AgInSiTe₄ (I-4) was studied in ML-r2SCAN+rVV10, where its hole effective mass equals 0.60 m0.
Within ML-DFT (r2SCAN), Sr₂AlRu₂VO₁₀ (C2) is found to have a hole effective mass of 4.2 m0.